Machine-learning estimates:

formula, space group, case, method, remark, transition level ε(+/0) measured from the VBM [eV]
SrCa5O6, C2/m, F on O's site, ML-HSE, further charges may be stable, 5.23
Li5TaO5, C2/m, Ho on Li's site, ML-r2SCAN with HSE06 band edges, further charges may be stable; 4f levels left out, 4.89
Ca2AuSb, Fm-3m, C on Sb's site, ML-HSE, further charges may be stable, 0.01
Ca7GeN6, Pbcn, N vacancy, ML-DD-RSH-CAM, further charges may be stable, 3.07
SeO2, Pmc21, silicon replacing selenium, ML-DD-RSH-CAM, further charges may be stable, 2.23
MgYCuSe3, Cmcm, selenium vacancy, ML-DD-RSH-CAM, further charges may be stable, 1.38
Ra2MgTa2TeO7, P4/nmm, lanthanum replacing radium, ML-HSE, further charges may be stable, 1.74
Mg3BeTe4, I-42m, magnesium-on-tellurium antisite defect, ML-r2SCAN+rVV10 with HSE06 band edges, further charges may be stable, 1.76
SrVO2(SeO3)F, Pbca, platinum replacing vanadium, ML-HSE, further charges may be stable, 1.68
Ba2BiInS5, Cmc21, tin replacing indium, ML-r2SCAN+rVV10 with HSE06 band edges, further charges may be stable, 1.65
CaB2O4, P21/c, boron-on-calcium antisite defect, ML-r2SCAN with HSE06 band edges, further charges may be stable, 4.72
Cs3LiP2O7, C2221, iodine replacing oxygen, ML-r2SCAN with HSE06 band edges, further charges may be stable, 3.73
HoAuO2, Pnma, magnesium replacing gold, ML-HSE, further charges may be stable; 4f levels left out, 2.30
CsCdBr3, P63/mmc, tellurium replacing bromine, ML-HSE, further charges may be stable, 1.55
BaSb2O6, P-31m, potassium replacing barium, ML-DD-RSH-CAM, further charges may be stable, 1.71
InP, F-43m, indium self-interstitial, ML-r2SCAN with HSE06 band edges, further charges may be stable, 1.40
AgInO2, R-3m, oxygen self-interstitial, ML-r2SCAN with HSE06 band edges, further charges may be stable, 0.72
CsAcTa2O7, P4/mmm, nickel replacing tantalum, ML-r2SCAN with HSE06 band edges, further charges may be stable, 0.73
ScAlCO, P63mc, Si on Al's site, ML-r2SCAN with HSE06 band edges, further charges may be stable, 2.19
GdPtSb, F-43m, phosphorus replacing gadolinium, ML-r2SCAN with HSE06 band edges, further charges may be stable, 0.23
InCrO3, R-3, tin replacing indium, ML-HSE, further charges may be stable, 3.52
Sr3MgO4, Cmmm, C on O's site, ML-HSE, further charges may be stable, 2.36
Cu3VSe4, P-43m, selenium vacancy, ML-HSE, further charges may be stable, 0.64
LiMn2CuAs2, P-4m2, manganese vacancy, ML-r2SCAN+rVV10 with HSE06 band edges, further charges may be stable, 0.05
ordered ZnSnAs1.5P0.5, C2, samarium replacing zinc, ML-r2SCAN+rVV10 with HSE06 band edges, further charges may be stable; 4f levels left out, 0.96
ordered BeTe0.75S0.25, R3m, tellurium-on-beryllium antisite defect, ML-r2SCAN+rVV10 with HSE06 band edges, further charges may be stable, 0.43
MgBe4TeSe4, Cc, selenium-on-tellurium antisite defect, ML-r2SCAN with HSE06 band edges, further charges may be stable, 0.01
BaAl4O7, Pmn21, Si on Al's site, ML-r2SCAN with HSE06 band edges, further charges may be stable, 5.82
CdZnGe2P4, I-4, Co on Cd's site, ML-r2SCAN with HSE06 band edges, further charges may be stable, 0.02
kesterite-type Cu2CoSnSe4, -, vanadium replacing copper, ML-DD-RSH-CAM, further charges may be stable, 1.41
HgZn3Se4, Pmn21, Si on Zn's site, ML-r2SCAN+rVV10 with HSE06 band edges, further charges may be stable, 1.39
Mg2Al6O11, Pnnm, oxygen vacancy, ML-HSE, further charges may be stable, 3.87